{"formula": "Ag2EuS4Si", "sg": "#23", "case": "Eu_Si", "xc": "ML-r2SCAN+rVV10 with HSE06 band edges", "remark": "further charges may be stable", "transition level above valence band (+1/0) [eV]": 0.3}
{"formula": "ordered Ba1.5Ca0.5ZnWO6", "sg": "#160", "case": "La_Ca", "xc": "ML-hybrid DFT (HSE06)", "remark": "further charges may be stable", "transition level above valence band (+1/0) [eV]": 4.0}